Machine-learning estimates, not calculations

| Formula | Symmetry | System | Method | Remark | Result |
|---|---|---|---|---|---|
| 4H-silicon carbide | P63mc, No. 186 | I atom occupying a Si lattice site next to a Nb atom occupying a Si lattice site | ML-predicted HSE06 | - | E_bind (I_Si^+ + Nb_Si^+ → (I_Si–Nb_Si)^2+, positive if bound) 0.19 eV |
| monoclinic HfO2 | P21/c | Al on Hf's site next to Lu on Hf's site | ML-predicted HSE06 | - | E_bind (Al_Hf^- + Lu_Hf^- → (Al_Hf–Lu_Hf)^2-, positive if bound) -0.01 eV |
| diamond-cubic silicon | - | Si-vacancy-assisted migration of Si-site Pt, q = +1 | ML-r2SCAN | - | migration barrier 1.37 eV |
| zincblende SiGe | F-43m, No. 216 | Ga atom occupying a Ge lattice site next to a P atom occupying a Si lattice site, an ordered alloy | ML-predicted HSE06 | - | E_bind (neutral pair from neutral constituents, positive if bound) 1.73 eV |
| anatase titania | - | Al atom occupying a Ti lattice site next to a Li atom occupying a Ti lattice site | ML-predicted HSE06 | - | E_bind (Al_Ti^- + Li_Ti^3- → (Al_Ti–Li_Ti)^4-, positive if bound) -0.15 eV |
| zincblende gallium(III) arsenide | F-43m, No. 216 | La atom occupying a Ga lattice site next to a C interstitial defect | ML-estimated HSE06 | shallow levels aren't counted | (+/2+) double donor level above the valence band 0.07 eV |
| IGZO | P2/m, No. 10 | Te atom occupying an O lattice site next to an Y atom occupying a Ga lattice site, an ordered alloy | surrogate HSE06 | - | E_bind (Te_O^2+ + Y_Ga^0 → (Te_O–Y_Ga)^2+, positive if bound) 0.49 eV |
| rocksalt magnesia | - | B atom occupying a Mg lattice site next to a Zn atom occupying a Mg lattice site | ML-HSE06 | - | E_bind (B_Mg^- + Zn_Mg^- → (B_Mg–Zn_Mg)^2-, positive if bound) 1.24 eV |